Surrogate-model predictions

When Au on Ge's site next to interstitial vanadium (V, which isn't a vacancy) in diamond-cubic Ge (Fd-3m) is calculated with ML-HSE06 (remark: shallow levels aren't counted), the E_CBM - E(0/−1) is 0.14 eV.
When interstitial carbon diffusion in wurtzite beryllium oxide (P63mc) (q=0) is calculated with ML-predicted HSE06, the migration barrier is 1.68 eV.
We ran ML-HSE06 on I migration by the vacancy mechanism in ZnO (P63mc) (wurtzite, on O's site, paired with a vacancy of O, charge +3) and found that its migration barrier is 1.95 eV.
We ran estimated HSE06 on Cu on Al's site next to Hf on Al's site in α-Al2O3 (R-3c) and found that its association energy for (Cu_Al-Hf_Al)^{+2} from Cu_Al^{+1} + Hf_Al^{+1} (positive means attraction) is -0.1 eV.
When the vacancy-calcium pair (V_Si–Ca_C) in 4H-silicon carbide (P63mc) is calculated with surrogate HSE06, the association energy for (Ca_C-V_Si)^{-1} from Ca_C^{0} + V_Si^{-1} (positive means attraction) is 5.2 eV.
When Ag migration by the interstitial mechanism in C (Fd-3m) (diamond-cubic, charge -1) is calculated with surrogate r2SCAN, the migration barrier is 5.36 eV.
When the zirconium-iron pair (Zr_Ga–Fe_Ga) in CuAu-I ordered InGaAs2 (P-4m2) (an ordered alloy) is calculated with ML-predicted HSE06, the association energy for neutral defects (positive means attraction) is 0.64 eV.
We ran ML-HSE06 on the titanium-iron pair (Ti_Ga–Fe_Ga) in α-gallium nitride and found that its association energy for (Fe_Ga-Ti_Ga)^{+1} from Fe_Ga^{0} + Ti_Ga^{+1} (positive means attraction) is 0.07 eV.
When Ga on W's site next to Se on S's site in 2H-WS2 (P63/mmc) is calculated with estimated HSE06, the association energy for (Ga_W-Se_S)^{-3} from Ga_W^{-3} + Se_S^{0} (positive means attraction) is -0.07 eV.
When the gallium-arsenic pair (Ga_P–As_P) in zinc-blende indium phosphide (F-43m) is calculated with ML-HSE06 (remark: shallow levels aren't counted), the acceptor ionization energy (0/−1) is 0.89 eV.
We ran ML-estimated HSE06 on the carbon-calcium pair (C_i–Ca_Hf) in monoclinic hafnium oxide and found that its association energy for (Ca_Hf-C_i)^{-1} from Ca_Hf^{-2} + C_i^{+1} (positive means attraction) is 1.14 eV.
When the indium-calcium pair (In_i–Ca_In) in bixbyite indium oxide (Ia-3) is calculated with ML-HSE06, the association energy for Fermi energy at the conduction band edge (positive means attraction) is 1.99 eV.